# Learned estimates of DFT results for real and hypothetical materials (not first-principles results)

Compound & Symmetry & System & Functional & Result \\
\hline
Co₂Mg₂RhPt₂Zn & P3m1, #156 & (213̄0) facet & ML-r2SCAN meta-GGA & E_surf 1.6 J/m^2 \\
ScNiPtSn & I4/mmm, #139 & - & ML-r2SCAN meta-GGA & ΔEf -0.7 eV atom⁻¹ \\
InNb₃O₆ & P4/mmm, #123 & V_O×, O-rich & ML-r2SCAN meta-GGA & defect formation energy 4.9 eV \\
Ti₃AlC₂ contact to H-terminated diamond(110) & - & - & ML-r2SCAN meta-GGA & interface energy 0.0 J/m^2 \\